# Properties predicted by machine learning for possibly hypothetical materials (not simulated directly)

Formula  Symmetry  System  Theory  Remark  Result
B8As7P  F-43m  -  ML-DFT (r2SCAN)  -  mean linear thermal expansion at 300 K 4 ppm/K
Pb3Al2F12  P2  -  ML-hybrid DFT (HSE06)  -  estimated band gap 6.5 eV
BeCdGe2As4(110)  I-4  -  ML-DFT (r2SCAN)  -  surface energy 0.7 J/m2
interface of β-Al1.25In0.5Ga0.25O3 with β-(Al0.625Ga0.375)2O3, (010) orientation, at the in-plane lattice constant of β-Al1.25In0.5Ga0.25O3  -  -  an ML model of a dielectric-dependent hybrid + SOC  this method failed a lab check  electron barrier from the first layer into the second 0.9 eV
interface of YScO3 with NaNb0.75Sb0.25O3, (001) orientation, at the in-plane lattice constant of Ba0.5Sr0.5Sn0.25Ti0.75O3  -  -  an ML model of a dielectric-dependent hybrid + SOC  this method failed a lab check  hole barrier from the first layer into the second 0.1 eV
Ca5Ag3–Ge (100) interface  -  -  ML-DFT (r2SCAN)  -  interface energy -0.8 J/m²
In3Ga3W2  Cmmm  -  ML-DFT (r2SCAN)  -  bulk modulus 104 GPa
a-Se-Ge-Ga (7 at.% Ge and 5 at.% Ga, balance Se)  -  -  ML-r²SCAN+D3  a learned potential made the glass  estimated gap without tail states 1.6 eV
HfTiMn  Imma  -  ML-DFT (r2SCAN)  -  shear modulus 57 GPa
Rh in Ta at 600 K  -  -  ML-DFT (r2SCAN)  -  free energy of segregation to grain boundaries -0.6 eV
Sr2ScGaS5  Cmc21  Li_Sr, in the growth that favours it most  ML-r²SCAN with HSE06 band edges  further charges may be stable  formation energy with Fermi level in mid gap 0.5 eV
Cu3PSe4  I-42m  Zn_Cu  ML-DD-RSH-CAM  further charges may be stable  transition level above valence band (+1/0) 1.1 eV
Au6NbRh5  Immm  -  ML-DFT (r2SCAN)  -  formation energy -0.1 eV/atom
TiPt3–diamond (111) interface  -  -  ML-DFT (r2SCAN)  -  interface energy 3.7 J/m²
Os (0001)/1L BiOCl  -  -  ML-r²SCAN+rVV10 with HSE06 band edges  this method failed a lab check  electron barrier -0.1 eV
AgCrNpS4  P1  -  ML-DFT (r2SCAN)  -  shear modulus 26 GPa
ordered Zn0.25Cd0.75Se  P-43m  V_Se  ML-DD-RSH-CAM  further charges may be stable  transition level above valence band (0/-1) 2.5 eV
ordered Cs0.5Na3Li0.5PNO7  C2221  -  ML-hybrid DFT (HSE06)  -  electronic permittivity 2.3
Co3Te4  C2/m  -  ML-DFT (r2SCAN)  -  plasma frequency 2.1 eV
amorphous Fe37In33Ta30 oxide  -  -  ML-r²SCAN+rVV10  a learned potential made the glass  formation energy -2.4 eV/atom
Sr2CaO3  C2/m  -  ML-r²SCAN+rVV10  -  bulk modulus 103 GPa
MgCN2  Pna21  interstitial C  ML-r²SCAN with HSE06 band edges  further charges may be stable  transition level above valence band (+1/0) 2.0 eV
tetragonal ZnGa2S4 (100) covered by hexagonal AlN (0001)A  -  -  ML-r²SCAN+rVV10 with HSE06 band edges  -  valence offset (film less substrate) -1.4 eV
C20H14CdO10  P-1  (1-10) surface, from the bulk band edges  ML-DFT (r2SCAN)  -  ionization energy 6.1 eV